Approximate values: calculated results with some random noise added.

In the case of a hydrogen–phosphorus defect pair ($\mathrm{H_{i}}$–$\mathrm{P_{Si}}$) in 4H-silicon carbide, the metastable trap depth E$_c$ − E$_t$ (+2/+1) from approximate DFT-HSE06 is about 0.64 eV.
Based on approximate r²SCAN (VASP, relaxed), the segregation energy with respect to a bulk site for Sb substituting for Si in plane 2 (site 1, 4 Si neighbors) at the a-Mo$_{0.33}$Si$_{0.67}$/Si interface, sample 4 is estimated at -0.82 eV.
The predicted W$_{sep}$ for tetragonal Cu$_2$CdSiTe$_4$ (110) grown on orthorhombic Si$_2$CN$_4$ (100), using approximate r²SCAN+rVV10, is 0.61 J m⁻².
The predicted energy for Al-site substitution in the second In$_{0.5}$Al$_{0.5}$As atomic layer with respect to the main interfacial site for zinc substituted for aluminum or indium at the interface between In$_{0.5}$Al$_{0.5}$As and the InP(001) substrate (1.43 × 10¹⁴ atoms per square centimeter), using approximate DFT-r2SCAN, is 0.0 eV.
When a hydrogen–copper defect pair ($\mathrm{H_{i}}$–$\mathrm{Cu_{Zn}}$) in zincite (zinc oxide) is treated with approximate DFT-r2SCAN, the pair binding energy for ($\mathrm{Cu_{Zn}}$–$\mathrm{H_{i}}$) (q = +1) from $\mathrm{Cu_{Zn}}$ (q = 0) + $\mathrm{H_{i}}$ (q = +1) (energy cost of separating the pair) is about 0.70 eV.
Here the migration barrier for 3D diffusion for Br migration by the interstitial mechanism in LiTaO3 (R3c, rhombohedral, charge -1) (remark: In r2SCAN another form that isn't compact lies up to 0.5 eV below the one that the barrier counts from; The lowest form's or the saddle's largest moves, in the smaller cell and then in HSE06, add up to over 0.8 Å, so HSE06's value is less sure) is given by approximate DFT-HSE06 as about 1.43 eV.
Approximate DFT-HSE06 trap depth E$_c$ − E$_t$ (+2/0) for an arsenic–arsenic defect pair ($\mathrm{As_{Ge}}$–$\mathrm{As_{Ge}}$) in tetragonal germanium dioxide: about 1.07 eV.
The approximate r²SCAN+rVV10 with HSE06 band edges data give the E$_v$(GaSe) - E$_v$(Mo$_{0.75}$W$_{0.25}$S$_2$) for a vertical W$_{0.25}$Mo$_{0.75}$S$_2$/GaSe heterostructure of monolayers (remark: this method failed a lab check: barrier for holes) as -0.21 eV.
The predicted W$_{sep}$ for SiC (100) [F$\bar{4}$3m] grown on tetragonal NaMgAs (001), using approximate r²SCAN+rVV10, is about 0.82 J m⁻².
For a fluorine–boron defect pair ($\mathrm{F_{O}}$–$\mathrm{B_{Mg}}$) in rock-salt magnesium oxide (remark: B_Mg–F_O(-2) can rearrange into a lower defect; B_Mg–F_O can rearrange into a lower defect; at or just beyond a band edge in HSE06), the approximate PBE0 trap depth E$_c$ − E$_t$ (−1/−2) is 0.0 eV.
The approximate PBE0 value of the trap level E$_t$ − E$_v$ (+2/+1) for a silicon–lanthanum defect pair ($\mathrm{Si_{Hf}}$–$\mathrm{La_{Hf}}$) in HZO (HfZrO$_4$) (Pc, no. 7, compositionally ordered alloy) (remark: the host may rearrange around La_Hf–Si_Hf(+1); the host may rearrange around La_Hf–Si_Hf(+2)) is about 1.09 eV.
For a system consisting of vanadium hopping between interstitial positions in bixbyite scandium oxide (Ia$\bar{3}$, no. 206, doubly positive, unpaired electrons: 3), the approximate DFT-r2SCAN migration barrier for 3D diffusion is about 2.18 eV.
If approximate r²SCAN+rVV10 is used for tetragonal SnO (001) grown on monoclinic Ga$_2$Se$_3$ (010), the resulting W$_{sep}$ is about 0.59 J m⁻².
Note on a vacancy–zirconium defect pair ($\mathrm{Vac_{O}}$–$\mathrm{Zr_{Sc}}$) in cubic scandium oxide: relative energy of the most stable configuration found at 3.9 Å separation (q = +3, closest pair set to zero) with approximate DFT-r2SCAN is about -0.42 eV.
For the W$_{sep}$ for Fd-3m NdMg2(100) on P42/mnm FeGa3(001) (remark: this method failed a lab check: work of separation), the approximate r²SCAN+rVV10 value is 3.4 J m⁻².
Within the approximate DFT-HSE06 approximation, the site-energy difference ΔE (AlN interior − GaN interior) for P in place of N at the interface of AlN on GaN(0001) (2.85×10¹⁴ per cm²) takes the value 1.32 eV.
Result for a fluorine–phosphorus defect pair ($\mathrm{F_{i}}$–$\mathrm{P_{Si}}$) in quartz (silica) (P3$_2$21, no. 154) (remark: P_Si–F_i(0) is lower with its parts further apart), approximate DFT-r2SCAN level, metastable trap level E$_t$ − E$_v$ (0/−1): 6.37 eV.
Note that the approximate HSE06 with spin–orbit coupling E$_v$(In$_{0.25}$Al$_{0.0625}$Ga$_{0.6875}$P) - E$_v$(AlAs$_{0.625}$P$_{0.375}$) for the In$_{0.25}$Al$_{0.0625}$Ga$_{0.6875}$P/AlP$_{0.375}$As$_{0.625}$ heterojunction, coherently strained to (001)-oriented GaP$_{0.9375}$Sb$_{0.0625}$ is 0.01 eV.
